non-crystalline Zn25Sb36Te5S34 | ML-r2SCAN with HSE06's shift (remark: a learned potential made the glass; this method failed a lab check) | predicted Tauc gap: 0.84 eV